I41/a CaWO4(112) on top of I-4 Ni3P(110) was studied in ML-r²SCAN+rVV10 (remark: this method failed a lab check), where its work of separation W_sep equals 0.9 J/m^2.
the Cu(001)–NiSi(111) (MnP type) interface was studied in ML-r²SCAN+rVV10 (remark: this method failed a lab check), where its work of separation W_sep equals 3.1 J/m^2.
the Sr2CoPt (101) surface (space group P4/mmm) was studied in ML-r²SCAN, where its surface energy σ equals 0.7 J/m^2.
Within ML-r²SCAN, OsTlO3 (space group R-3) (remark: without LO-TO splitting) is found to have an ω_max(Γ) of 705 1/cm.
Within ML-r²SCAN+rVV10, amorphous Sn17Ge44Te17Se22 (at.%) (remark: a learned potential made the glass) is found to have an E of 37 GPa.
Within ML-r²SCAN with HSE06 band edges, the La2Sn5/diamond(001) interface (remark: this method failed a lab check) is found to have a barrier height Φ_Bn of 4.5 eV.
crystalline ZnWN2/HfO2, with 7 interfacial O atoms per nm² was studied in ML-r²SCAN (remark: a learned potential made the glass; this method failed a lab check), where its effective metal work function equals 5.0 eV.
Within ML-r²SCAN+rVV10, GaPSe4 (space group P222) is found to have an effective mass of a hole (m*_h) of 1.3 m₀.
An antimony interstitial in Ga2SbS4 (space group I4/m) was studied in ML-HSE (remark: further charges may be stable), where its E(+/0) - E_VBM equals 1.4 eV.
Within ML-r²SCAN+rVV10, amorphous (ZrO2)0.397(Bi2O3)0.185(B2O3)0.185(GeO2)0.233 (remark: a learned potential made the glass) is found to have a density of 5.6 g/cm³.
P-421c Pd4S(001)/Pnna GeAsSe(001) was studied in ML-r²SCAN+rVV10 with HSE06 band edges (remark: this method failed a lab check), where its barrier height Φ_Bn equals 1.0 eV.
Nitrogen replacing sulfur in CaS (space group P63/mmc) was studied in ML-r²SCAN+rVV10 with HSE06 band edges (remark: further charges may be stable), where its E(0/-) - E_VBM equals 1.4 eV.
Cd3Cs2Cl8 (space group C2/m) was studied in ML-r²SCAN+rVV10, where its predicted energy band gap equals 4.3 eV.
the Ca5Ag3/BP(001) interface was studied in ML-r²SCAN, where its interfacial energy σ equals -0.4 J/m^2.
the Pd(001)–YVO4(110) (zircon type) interface was studied in ML-r²SCAN+rVV10 with HSE06 band edges, where its barrier height Φ_Bn equals 0.7 eV.
Within ML-r²SCAN+rVV10, amorphous Sn5S95 (at.%) (remark: a learned potential made the glass) is found to have an E of 11 GPa.